Task: estimate the ML-r2SCAN with HSE06 band edges result for Zn vacancy in AgZnPO4 (P21) (remark: further charges may be stable).
Answer: transition level above valence band (+1/0) 0.41 eV

Q: What does ML-r2SCAN meta-GGA give for melt-quenched amorphous La0.97Si0.03OxNy (N/(N+O) = 0.43) (remark: a learned potential made the glass)?
A: The static dielectric constant is 28.5.

Q: What does ML-r2SCAN+rVV10 give for Im-3m K(110) on Fd-3m ZnAl2O4(110), fit 2 (remark: this method failed a lab check)?
A: The work of separation is 1.01 J/m².

Q: What does ML-r2SCAN meta-GGA give for Li2ZnGeO4 (Pc, No. 7)?
A: The hole mass is 3.8 m_e.

Task: estimate the ML-r2SCAN+U result for MnNbO4 (C2/m, No. 12).
Answer: hole mass 3.8 m_e

Q: What does ML-r2SCAN+rVV10 with HSE06 band edges give for a C2/m Zn2V2O7(110)/C2/m As2Te3(100) stack?
A: The valence offset (film less substrate) is -3.06 eV.

Task: estimate the ML-HSE06 hybrid DFT result for Cs3In2Br9 (P-3m1, No. 164).
Answer: electronic permittivity 3.37

Task: estimate the ML-r2SCAN meta-GGA result for La6Ga6Co2Re2Ge5 (P63/mmc, No. 194).
Answer: predicted band gap 0.00 eV

Q: What does ML-r2SCAN+rVV10 give for C10H16BrN3 (Cc)?
A: The bulk modulus is 11.9 GPa.

Q: What does ML-r2SCAN with HSE06 band edges give for a Mg interstitial in MgY2PtO6 (P-6m2, No. 187) (remark: further charges may be stable)?
A: The transition level above valence band (+1/0) is 2.23 eV.

Q: What does ML-r2SCAN meta-GGA give for Sb3Al on amorphous ZrO2 (remark: a learned potential made the glass; this method failed a lab check)?
A: The effective work function is 3.95 eV.

Q: What does ML-r2SCAN meta-GGA give for LiNpO2(PO4) (P-1, No. 2)?
A: The electron effective mass is 10.7 electron masses.

Q: What does ML-r2SCAN meta-GGA give for V3Cu (Pm-3n, No. 223) (remark: without LO-TO splitting)?
A: The highest zone-center phonon is 304 cm⁻¹.

Q: What does ML-r2SCAN+rVV10 with HSE06 band edges give for a P63/mmc C(0001) contact to P6/mmm Li3N(11-20) (remark: this method failed a lab check)?
A: The electron barrier is 1.55 eV.

Q: What does ML-r2SCAN+rVV10 give for melt-quenched amorphous Ga36S16Te48 (remark: a learned potential made the glass)?
A: The density is 4.97 g/cm³.

Q: What does ML-r2SCAN meta-GGA give for Mn on amorphous HfO2 (remark: a learned potential made the glass; this method failed a lab check)?
A: The effective work function is 4.05 eV.

Q: What does ML-r2SCAN, without spin-orbit coupling, over all directions give for YBiOS2 (P4/nmm, No. 129)?
A: The electron effective mass is 0.186 electron masses.

Task: estimate the ML-r2SCAN with HSE06 band edges result for a Sb dopant on a Ge site in ordered Sn0.5Ge0.5O2 (I41md, No. 109) (defect formation energy minimized over growth conditions) (remark: further charges may be stable).
Answer: formation energy with Fermi level in mid gap -1.28 eV

Task: estimate the ML-r2SCAN meta-GGA result for β-ZnB4O7 (remark: without LO-TO splitting).
Answer: highest zone-center phonon 1215 cm⁻¹

Task: estimate the ML-HSE06 hybrid DFT result for a F dopant on an O site in Gd2WO6 (P212121, No. 19) (remark: further charges may be stable).
Answer: transition level above valence band (+1/0) 4.01 eV

Q: What does ML-r2SCAN meta-GGA give for BeAl2CeO6 (Pnma, No. 62)?
A: The formation energy is -3.35 eV per atom.

Q: What does ML-r2SCAN meta-GGA give for a (010) slab of Pd7SnSb2 (P21/m, No. 11)?
A: The surface energy is 1.06 J/m².

Task: estimate the ML-r2SCAN+rVV10 with HSE06 band edges result for a P4/n SrBr2(001)/P-4m2 InGaAs2(100) [zincblende (110)] stack, lattice match 4.
Answer: valence offset (film less substrate) -2.45 eV

Task: estimate the ML-r2SCAN meta-GGA result for DyTiMnFe6Co5 (Pm, No. 6).
Answer: shear modulus 71 GPa

Task: estimate the ML-r2SCAN meta-GGA result for amorphous Si37Sr34Al19Sc10 oxide (remark: a learned potential made the glass).
Answer: formation energy -3.22 eV/atom

Q: What does ML-r2SCAN with hybrid band edges give for amorphous Ta0.6Ac0.4O2.1 on 4H-SiC (remark: a learned potential made the glass; this method failed a lab check)?
A: The electron barrier is 0.41 eV.

Q: What does ML-r2SCAN with HSE06 band edges give for S vacancy in GeS2 (P21/c) (remark: further charges may be stable)?
A: The transition level above valence band (0/-1) is 2.81 eV.

Task: estimate the ML-r2SCAN meta-GGA result for the (114) surface of Hg2Mg2BaSe5 (I-4m2).
Answer: surface energy 0.37 J/m²

Task: estimate the ML-r2SCAN+rVV10 result for melt-quenched amorphous As19Sb30Se36Te15 (remark: a learned potential made the glass).
Answer: Young's modulus 19.7 GPa

Task: estimate the ML-r2SCAN+D3 result for amorphous Ge15Mg19Se45Te21 (remark: a learned potential made the glass).
Answer: formation energy -0.43 eV/atom

Q: What does ML-r2SCAN+rVV10 with HSE06 band edges give for an Al dopant on a Ge site in GeSe (Pnma, No. 62) (defect formation energy minimized over growth conditions) (remark: further charges may be stable)?
A: The formation energy with Fermi level in mid gap is 1.56 eV.

Task: estimate the ML-r2SCAN+U result for Ta2TiNb2GeO14 (P1, No. 1).
Answer: bulk modulus 169 GPa